ML-r2SCAN+rVV10 predicts that WNCl3 in #2 has a density of states effective mass for electrons of 8.3 m₀. ML-r²SCAN gives InAg2BiW2O10 in #15 a density of states effective mass for electrons of 3.2 m₀. ML-r²SCAN predicts that Li12Zr3Ru4Pb2O22 in #1 has a density of states effective mass for electrons of 11.1 m₀. ML-r²SCAN predicts that K3As2(NO3)2F7 in #12 has a density of states effective mass for electrons of 11.7 m₀. ML-r2SCAN+rVV10 gives Rb4HgTe3 in I4/mcm a density of states effective mass for electrons of 0.52 m₀. ML-r²SCAN predicts that KNdO2 in R-3m has a density of states effective mass for electrons of 1.60 m₀. ML-r2SCAN+rVV10 predicts that Fr2LiBiBr6 in #225 has a density of states effective mass for electrons of 1.15 m₀. ML-r²SCAN predicts that CaZn(NO4)Br in #15 has a density of states effective mass for electrons of 4.5 m₀.